Estimates, from a fitted model

# ML-estimated refractive index
SrIn2Se4 [Fd-3m] 2.48
K2SrC2O6 1.56
BiCoS3 3.63
Cl6Fe4O 1.85
In7GaAs4.8P3.2 3.39
NiPO5H3 1.64
Mg0.88Mn0.12O [Fm-3m] 1.78
CaLa8H4O15 [P21] 1.98